Estimates, from a fitted model

For each compound: ML-estimated enthalpy of formation [eV/atom]; ML-estimated volume per atom [Å³]; ML-estimated Debye temperature θ_D [K]; ML-estimated highest phonon frequency [wavenumbers]; ML-estimated Young's modulus [gigapascals]
HoLi<sub>9</sub>Sb<sub>4</sub>, -0.77 19.62 315 385 64
Ca<sub>3</sub>H<sub>4</sub>, -0.53 14.98 481 934 65
Ti<sub>2</sub>Ba<sub>5</sub>S<sub>9</sub>, -2.11 27.5 247 453 56
YZr, -0.08 27.8 251 154 74
Be<sub>2</sub>Si, -0.08 11.67 959 539 239
Hf<sub>2</sub>Co, -0.35 18.01 210 203 100
ScBi3(AlS3)4 (space group R32), -1.02 23.0 259 480 58
CdH<sub>2</sub>, 0.17 12.43 243 1407 37.7